Estimated by a model fitted to DFT

With ML-DFT-HSE06, we obtain for a complex of a manganese interstitial defect and an aluminum substitutional in diamond (carbon) a complex binding energy (Fermi energy at the valence band edge, positive if bound) of 2.37 eV.
With ML-predicted DFT-HSE06, we obtain for a complex of a potassium-on-hafnium substitution and a carbon-on-oxygen substitution in monoclinic hafnia (No. 14) a complex binding energy ((C_O-K_Hf)^3+ formed from C_O^6+ + K_Hf^3-, positive if bound) of 4.85 eV.
With ML-estimated DFT-HSE06, we obtain for a complex of a cobalt interstitial defect and a titanium-on-molybdenum substitution in molybdenite (molybdenum disulphide) (No. 194) a complex binding energy (neutral pair from neutral constituents, positive if bound) of 1.75 eV.
With ML-estimated DFT-HSE06, we obtain for V_Mg-mediated Re_Mg diffusion in rock-salt magnesia (No. 225) (charge state 0) a migration barrier of 3.36 eV.
Calculations on a complex of a fluorine-on-oxygen substitution and a barium-on-aluminum substitution in theta-aluminum oxide with ML-DFT-HSE06 (remark: shallow levels aren't counted) yield a transition level ε(+/0) measured from the VBM of 1.06 eV.
Calculations on Li on Zr's site next to Si on Zr's site in monoclinic ZrO2 (P21/c) with estimated DFT-HSE06 yield a complex binding energy ((Li_Zr-Si_Zr)^+ formed from Li_Zr^+ + Si_Zr^0, positive if bound) of 1.17 eV.
Calculations on B_i migration in rutile germania (No. 136) (charge state +1) with ML-predicted DFT-r2SCAN yield a migration barrier of 1.32 eV.
With ML-predicted DFT-r2SCAN, we obtain for Co migration by the interstitial mechanism in ZnO (P63mc) (wurtzite, charge 0) a migration barrier of 0.45 eV.
With estimated DFT-HSE06, we obtain for a complex of the arsenic vacancy and the arsenic vacancy in CuAu-I ordered InGaAs2 (an ordered alloy) (remark: shallow levels aren't counted) a transition level ε(2+/+) measured from the VBM of 0.5 eV.
Calculations on interstitial K next to interstitial O in HfSiO4 (I41/amd) with ML-predicted DFT-HSE06 yield a complex binding energy ((K_i-O_i)^2+ formed from K_i^+ + O_i^+, positive if bound) of -0.11 eV.
With ML-DFT-HSE06, we obtain for a complex of a selenium-on-arsenic substitution and a molybdenum-on-gallium substitution in zinc-blende gallium(III) arsenide (No. 216) (remark: shallow levels aren't counted) a transition level ε(2+/+) measured from the VBM of 0.34 eV.
With ML-estimated DFT-HSE06, we obtain for Na on Zn's site next to interstitial Cr in zinc-blende ZnSe (F-43m) a complex binding energy ((Na_Zn-Cr_i)^0 formed from Na_Zn^- + Cr_i^+, positive if bound) of 0.65 eV.
With ML-estimated DFT-HSE06, we obtain for a complex of a lithium interstitial defect and an oxygen-on-fluorine substitution in fluorite calcium fluoride (remark: shallow levels aren't counted) a transition level ε(+/0) measured down from the CBM of 6.23 eV.
With estimated DFT-HSE06, we obtain for Li on Cd's site next to Zr on Cd's site in zinc-blende CdTe (F-43m) a complex binding energy (Fermi energy at the conduction band edge, positive if bound) of 0.43 eV.
With estimated DFT-HSE06, we obtain for a complex of a carbon interstitial defect and a rhenium-on-zirconium substitution in HZO (HfZrO4) (No. 7) (an ordered alloy) a complex binding energy ((Re_Zr-C_i)^2- formed from Re_Zr^0 + C_i^2-, positive if bound) of 1 eV.
With surrogate DFT-r2SCAN, we obtain for Mo_i migration in garnet Y3Al5O12 (No. 230) (charge state +6) a migration barrier of 1.92 eV.